Neural-network predictions for materials that may not exist:

RbK3Br4 [P1]
functional: ML-r2SCAN+rVV10 shifted to the HSE06 gap
optical birefringence (λ → ∞): 0.0011

orthorhombic HoFeB4 [Pbam]
functional: ML-DFT-r2SCAN
remark: 4f moments left out
abs(P(EF)): 0.2 %

triclinic LiCdH3 [P-1]
functional: ML-r2SCAN + spin-orbit coupling
valence-band spin-splitting strength αv: 0.0000 eV Å

Cmcm TiSi2(010)/P-6m2 TaN(10-10)
functional: ML-r2SCAN+rVV10
contact potential difference V_CPD: -1.72 eV

Ca3H16BrN4O2F12 [P-1]
functional: ML-r2SCAN + spin-orbit coupling
SOC-induced valence-band spin splitting: 0.00 meV

tetragonal Hf4Fe [I4/m]
functional: ML-DFT-r2SCAN
C12: 80 GPa

rhombohedral NdCr3(BO3)4 [R32], 300 K
functional: ML-r2SCAN+U
median group velocity of heat-carrying phonons: 3.17 km/s

orthorhombic Ca6RhIn [Amm2]
functional: ML-r2SCAN+rVV10
R at λ = 550 nm: 59.6 %